# ML estimates

Si–Ba–O–N glass (35.7 at.% Si, 4.9 at.% Ba, 25.5 at.% O and 33.9 at.% N) by ML-r²SCAN (remark: a learned potential made the glass) => zero-frequency dielectric constant 8.1
Ir(001) deposited on Ga2O3(01−12) (corundum structure) by ML-r2SCAN+rVV10 (remark: this method failed a lab check) => work of separation 2.13 J/m²
Ba3BiAs (barium bismuth arsenide) in No. 63 by ML-r2SCAN+rVV10 => estimated band-gap energy 0.46 eV
Al8Ga12MoO33 (aluminum gallium molybdenum oxide) in No. 12 by ML-HSE => electronic dielectric constant 3.44